Machine-learning estimates, not calculations

ML-predicted HSE gives K on Hf's site next to interstitial F in monoclinic HfO2 (P21/c) a pair binding energy for Fermi level at the host's own trapped hole's level (energy cost of separating the pair) of 0.54 eV.